Compound, Space group, Theory, Electron density of states mass [m_e]
B₆H₁₀O₅, "C2, #5", ML-r2SCAN+rVV10, 2.53
K2PuCl4F2, C2/m, ML-r2SCAN+rVV10, 17.0
Cs₂CrHF₆, "I4/mmm, #139", ML-r2SCAN+U, 11.2
Ra₂Sr₇Cd₆P₁₀, "P2₁/m, #11", ML-r2SCAN, 0.37
K6Li3Ta4Tl3Se16, C2, ML-r2SCAN+rVV10, 2.65
K₂CeMgS₄, "P2/m, #10", ML-r2SCAN+rVV10, 32
Cu₂GeS₃, "Fdd2, #43", ML-r2SCAN, 0.141
Fr2KSc3F12, R-3m, ML-r2SCAN, 7.8